Machine-learning estimates for known or invented materials (not calculations).

According to ML-r2SCAN shifted to the HSE06 gap + SOC, Bi2Li2SiO4Se2 (I4/mmm, tetragonal) has a predicted absorption onset energy minus bandgap of 0.435 eV. According to ML-r2SCAN+rVV10 shifted to the HSE06 gap, Tl4In4SeSO10 (P-3m1, trigonal) has a predicted absorption onset energy minus bandgap of 0.496 eV.